# Output of a DFT surrogate

At the ML-r2SCAN level, BaThIr₄Ge₄ (space group P4/mmm, tetragonal) shows an interband part of Im ε(ω) at a photon energy of 1 eV of 19.
At the ML-r2SCAN level, La₂Ni₂Pd₂AuAl (space group P-62m, hexagonal) shows an interband part of Im ε(ω) at a photon energy of 1 eV of 33.
At the ML-r2SCAN level, ordered Zr₂Sn₀.₅Ge₀.₅C (space group P-6m2, hexagonal) shows an interband part of Im ε(ω) at a photon energy of 1 eV of 25.
According to ML-r2SCAN, Co4PdSe2S6 (space group C2/m) has an interband part of Im ε(ω) at a photon energy of 1 eV of 22.
At the ML-r2SCAN level, Sr2Pd4GaAs3 (space group P-4m2) shows an interband part of Im ε(ω) at a photon energy of 1 eV of 25.
At the ML-r2SCAN level, Ti₄C₂BiGa (space group Fm-3m, cubic) shows an interband part of Im ε(ω) at a photon energy of 1 eV of 37.
According to ML-r2SCAN, Mn₄GaCoCu₁₃ (space group P3m1, trigonal) has an interband part of Im ε(ω) at a photon energy of 1 eV of 33.
At the ML-r2SCAN level, ZrAs₂ (space group I4/mcm, tetragonal) shows an interband part of Im ε(ω) at a photon energy of 1 eV of 13.
According to ML-r2SCAN, TmHfBi (space group I4/mmm, tetragonal) has an interband part of Im ε(ω) at a photon energy of 1 eV of 22.
At the ML-r2SCAN level, Mg3HfPd8 (space group R3m) shows an interband part of Im ε(ω) at a photon energy of 1 eV of 38.
At the ML-r2SCAN level, Bi4RuCo3 (space group I4/mmm) shows an interband part of Im ε(ω) at a photon energy of 1 eV of 36.
At the ML-r2SCAN level, ScTi10Sn7S3 (space group R3) shows an interband part of Im ε(ω) at a photon energy of 1 eV of 35.
At the ML-r2SCAN level, Sc6PdCu5 (space group Cmmm) shows an interband part of Im ε(ω) at a photon energy of 1 eV of 14.
According to ML-r2SCAN+rVV10, La₄Y₂Ge₆P₃ (space group C2/m, monoclinic) has an interband part of Im ε(ω) at a photon energy of 1 eV of 21.
According to ML-r2SCAN, Hf₆Al₃₂Zn₁₆Ag₃ (space group Cm, monoclinic) has an interband part of Im ε(ω) at a photon energy of 1 eV of 59.
According to ML-r2SCAN, Sc₂Au₄MgSb₃ (space group P-4m2, tetragonal) has an interband part of Im ε(ω) at a photon energy of 1 eV of 28.